Estimates, from a fitted model

Columns: ML-estimated volume per atom V₀ [Å³]; ML-estimated shear modulus [gigapascals]
Ge1.6512Hg0.0688As0.26S3 (space group P-3m1) is 24 13.8
KAg2S2ClO6 is 16.3 12.3
Sn3Se2Cl2 (space group I213) is 28 13.0
Al-Co compound AlCo7 is 11.5 77
lanthanum fluoride LaF5 (space group I4/m) is 15.6 15.7
AgO2N10H3 is 11.3 6.0
B4BrN3ClF3 is 15.4 9.4
Ba4In2Ge6H16N4O15 is 12.9 18.7
La-Ir compound La4Ir3 (space group I-43d) is 26 22.3
cesium cerium thallium telluride Cs2CeTl3Te4 is 40 10.2
Tm6AuO2 is 21 46.7
K5H8I2N9 is 16.4 7.8
W-Ga compound WGa4 (space group P4/mbm) is 18.5 67
Na2Eu2B2TeO10 is 12.1 44.7
SN2O4F8 is 13.3 5.3
Na4Ag4Te2As2O11 is 15.0 19.8
strontium cobalt selenide SrCoSe3 is 23 19.1
In1.98Al0.02Sb2H16C4S7N2 is 14.6 7.0
Li2CdSiTe4 is 30 11.6
Ir-Cu compound Ir2Cu (space group I4/mmm) is 13.6 124
Sr-Al-Pt compound SrAl3Pt2 is 18.8 53
silver zinc gallium telluride AgZn2GaTe4 is 29 20.6
Ba-Ce-Au compound BaCeAu4 is 24 20.4
vanadium chromium tungsten oxide VCrWO6 is 10.5 97
K2Pr4Br9O2 (space group P21/m) is 29 13.5
YbSbRh (space group F-43m) is 21 39.0
Yb-Ni compound Yb3Ni4 is 17.2 33.1
HoC4H6O6F is 10.0 15.0
Pr-Cd-Ag compound PrCd2Ag is 23 22.9
Mn0.06Fe1.94Te4O11 is 14.4 25.4
ZnSnH16C4Se3N4 is 11.8 8.0
La3C2O8Br is 14.5 36.6